Estimated by a model fitted to DFT

Task: estimate the estimated r2SCAN+rVV10 result for PtSb(10-10) [P63/mmc]/iron platinum (100) [P4/mmm].
Answer: work of separation per unit area 2.6 J/m^2

Q: What does estimated r2SCAN+rVV10 give for Fm-3m YSe(100) on Pm-3m SrTl(111)?
A: The work of separation per unit area is 0.9 J/m^2.

Q: What does estimated r2SCAN+rVV10 give for I4/mmm VNi3(001) on P42/nmc HfO2(001) (remark: this method failed a lab check: work of separation)?
A: The work of separation per unit area is 2.9 J/m^2.

Q: What does estimated r2SCAN+rVV10 give for tantalum hemicarbide (0001) [P-3m1]/PdCu3(100) [Pm-3m]?
A: The work of separation per unit area is 4.8 J/m^2.

Q: What does estimated r2SCAN+rVV10 give for NiMnSb(100) [F-43m]/titanium(0001) [P63/mmc]?
A: The work of separation per unit area is 4.1 J/m^2.

Task: estimate the estimated r2SCAN+rVV10 result for Nb3Pt(111) [Pm-3n]/Pm(0001) [P63/mmc].
Answer: work of separation per unit area 3.4 J/m^2

Q: What does estimated r2SCAN+rVV10 give for Pt(111) on NbB(010) (CrB structure) (remark: this method has passed no lab check, and failed one on pairs that react)?
A: The interface separation energy is 5.5 J/m^2.

Task: estimate the estimated r2SCAN+rVV10 result for a cobalt(0001) coating on barium fluoride (110) (fluorite structure) (remark: this method failed a lab check: a work of adhesion's change between two substrates).
Answer: interface separation energy 0.4 J/m^2

Q: What does estimated r2SCAN+rVV10 give for LiAlSi(110) [F-43m]/BaAgSb(10-10) [P63/mmc]?
A: The work of separation per unit area is 0.7 J/m^2.

Task: estimate the estimated r2SCAN+rVV10 result for HfMo2(110) [Fd-3m]/magnesium(0001) [P63/mmc].
Answer: work of separation per unit area 2.8 J/m^2

Task: estimate the estimated r2SCAN+rVV10 result for Pb2OClF(010) [Cmme]/tin(IV) fluoride (001) [I4/mmm].
Answer: work of separation per unit area 0.2 J/m^2

Task: estimate the estimated r2SCAN+rVV10 result for Pm-3m RuAl(110) on F-43m VFeSb(110) (remark: this method failed a lab check: work of separation).
Answer: work of separation per unit area 4.5 J/m^2

Task: estimate the estimated r2SCAN+rVV10 result for titanium nitride (100) [Fm-3m]/VNi3(112) [I4/mmm].
Answer: work of separation per unit area 2.6 J/m^2

Q: What does estimated r2SCAN+rVV10 give for VNi3(001) [I4/mmm]/potassium(100) [Im-3m]?
A: The work of separation per unit area is 0.9 J/m^2.

Task: estimate the estimated r2SCAN+rVV10 result for BaNb7O9(001) [P4/mmm]/Li2PdO2(011) [Immm] (remark: this method failed a lab check: work of separation).
Answer: work of separation per unit area 1.1 J/m^2

Task: estimate the estimated r2SCAN+rVV10 result for dysprosium(0001) [P63/mmc]/CaZn2As2(0001) [P-3m1] (remark: this method failed a lab check: work of separation).
Answer: work of separation per unit area 2.1 J/m^2

Q: What does estimated r2SCAN+rVV10 give for Sr3Ti2O7(001) [I4/mmm]/zinc tin phosphide (110) [I-42d]?
A: The work of separation per unit area is 0.8 J/m^2.

Q: What does estimated r2SCAN+rVV10 give for P63/mmc Ti2AlC(0001) on I-42d CuAlSe2(101) (remark: this method failed a lab check: work of separation)?
A: The work of separation per unit area is 2.6 J/m^2.

Q: What does estimated r2SCAN+rVV10 give for Pm-3m YAg(110) on Pm-3m LaAlO3(110) (remark: this method failed a lab check: work of separation)?
A: The work of separation per unit area is 2.2 J/m^2.

Q: What does estimated r2SCAN+rVV10 give for SrMg2N2(0001) [P-3m1]/strontium metaantimonate (11-20) [P-31m]?
A: The work of separation per unit area is 1.5 J/m^2.

Q: What does estimated r2SCAN+rVV10 give for yttrium scandate (001) [Pnma]/hafnium silicate (101) [I41/amd]?
A: The work of separation per unit area is 1.9 J/m^2.

Task: estimate the estimated r2SCAN+rVV10 result for RbHoS2(10-14) [R-3m]/zinc cyanamide (100) [I-42d].
Answer: work of separation per unit area 0.6 J/m^2

Q: What does estimated r2SCAN+rVV10 give for Pt2Ge3(100) [Pnma]/yttrium disilicide (11-20) [P6/mmm]?
A: The work of separation per unit area is 2.3 J/m^2.

Task: estimate the estimated r2SCAN+rVV10 result for Pbcn W2C(010) on P6/mmm AlB2(0001).
Answer: work of separation per unit area 4.3 J/m^2